| crystal | space group | system | method | result |
|---|---|---|---|---|
| TaNbPd2 | #47 | - | ML-r²SCAN | resistivity ρ at 300 K 13.1 micro-ohm cm |
| MgInAlS4 | P2/m | (100) surface | ML-r²SCAN+rVV10 | ionization energy 6.58 eV |